Estimates for ideal, clean interfaces

We ran estimated r2SCAN+rVV10 on I41md NbP(001) on Fm-3m Cs2ZrCl6(100) (remark: this method failed a lab check: work of separation) and found that its W_sep is 0.4 J m⁻².
When a bcc W (110)/L21 Co₂FeAl (100) junction is calculated with estimated r2SCAN+rVV10, the W_sep is 5.2 J m⁻².
When Im-3m Ra(110) on Im-3m Nb(110) is calculated with estimated r2SCAN+rVV10, the W_sep is 1.4 J m⁻².
When a tetragonal BaMoO₄ (001)/tetragonal InGaAs₂ (001) [zincblende (100)] junction is calculated with estimated r2SCAN+rVV10, the W_sep is 0.7 J m⁻².
We ran estimated r2SCAN+rVV10 on a cubic LaSn₃ (111)/trigonal SiTe₂ (101̄0) junction and found that its W_sep is 0.8 J m⁻².
We ran estimated r2SCAN+rVV10 on a cubic SrN₂O₆ (100)/tetragonal ThOS (001) junction and found that its W_sep is 0.5 J m⁻².
We ran estimated r2SCAN+rVV10 on a cubic Sc₃InN (110)/hexagonal HfB₂ (101̄1) junction and found that its W_sep is 2.6 J m⁻².
We ran estimated r2SCAN+rVV10 on a hexagonal TiSe (101̄0)/orthorhombic ScSi (111) junction and found that its W_sep is 1.3 J m⁻².
We ran estimated r2SCAN+rVV10 on a trigonal Sb₂Te (0001)/orthorhombic ScSi (001) junction and found that its W_sep is 0.9 J m⁻².
We ran estimated r2SCAN+rVV10 on Pm-3m ZrIr3(110) on P4/mmm CuAu(001) and found that its W_sep is 4.6 J m⁻².
When a cubic HfB₁₂ (111)/monoclinic La₂Si₂O₇ (001) junction is calculated with estimated r2SCAN+rVV10 (remark: this method failed a lab check: work of separation), the W_sep is 1.3 J m⁻².
When a hexagonal Dy (101̄0)/cubic LaS (100) junction is calculated with estimated r2SCAN+rVV10, the W_sep is 1.3 J m⁻².